* Mg3Al4Zn2Ir3(311) surface [Fm-3m]: ML-GGA-PBEsol specific surface energy 1.47 J/m²
* TaRu2(111) surface [Cmmm]: ML-r²SCAN specific surface energy 2.82 J/m²